Surrogate-model predictions for known or invented materials.

Formula  Symmetry  Case  Functional  Remark  Ionization potential (IP) [eV]
Na4Fe2Mo3O14  R3m  (01-12) surface, from the bulk band edges  ML-HSE06  -  7.65
Nb1 O4 Sc1(011)  #13  from the bulk band edges  ML-r2SCAN  -  6.39
N2 O1 Sr4(010)  #14  from the bulk band edges  ML-r2SCAN  -  2.22
ordered In1.5Al0.5O3(100)  #2  from the bulk band edges  ML-HSE06  -  7.49
ordered In0.75Ga0.25Te(20-21)  #194  from the bulk band edges  ML-HSE06  -  4.91
Al2 O5 Ti1(110)  #36  from the bulk band edges  ML-r2SCAN  -  7.22
O5 V1 W1(001)  #85  from the bulk band edges  ML-r²SCAN+rVV10  -  6.97
As1 Nb1 O5(001)  #85  from the bulk band edges  ML-r2SCAN  -  9.64
Ag1 Fe1 Mo2 O8(100)  #15  from the bulk band edges  ML-r²SCAN+U  -  7.34
BaK6F12  R-3m  (21-31) surface, from the bulk band edges  ML-r2SCAN  -  6.81
ordered GaAs0.5P0.5(110)  #122  from the bulk band edges  ML-HSE06  -  5.49
Cs3 F6 In1(001)  #88  from the bulk band edges  ML-r²SCAN+rVV10  -  6.83
Ge2TeS  P21/m  (101) surface, from the bulk band edges  ML-r²SCAN+rVV10  -  4.71
Ag1 B1 Se2(01-1)  #2  from the bulk band edges  ML-HSE06  -  5.81
Se2 Tb1 Tl1(10-14)  #166  from the bulk band edges  ML-HSE06  4f levels left out  4.31
Ho2Cr2S9O12  P1  (10-1) surface, from the bulk band edges  ML-HSE06  4f levels left out  6.25
Cl2 O6 S1(100)  #15  from the bulk band edges  ML-HSE06  -  9.31
C10H6Cl2N2S2(001)  #2  from the bulk band edges  ML-r²SCAN+rVV10  -  5.53
Mg2 O5 Sc2(11-20)  #160  from the bulk band edges  ML-r2SCAN  -  5.40
KC6O3NH2Br2(010)  #2  from the bulk band edges  ML-r²SCAN+rVV10  -  5.30
O4 Sn1 Sr2(010)  #64  from the bulk band edges  ML-r2SCAN  -  4.52
ordered BaSe0.25S0.75(100)  #10  from the bulk band edges  ML-HSE06  -  5.00
Ag2 Nb4 O11(10-10)  #161  from the bulk band edges  ML-r2SCAN  -  7.14
C11H16O6(001)  #4  from the bulk band edges  ML-r²SCAN+rVV10  -  5.88